| formula | space group | theory | imaginary dielectric function ε2 (interband only) at 5 eV |
|---|---|---|---|
| InGe₃Al | C2/m | ML-r2SCAN | 7.91 |
| ZrPd₉Te₂ | P4/mmm | ML-r2SCAN | 7.73 |
| LaNiAu | C2/m | ML-r2SCAN | 6.62 |
| Nd2Ir2O7 | Fd-3m | ML-r2SCAN | 4.30 |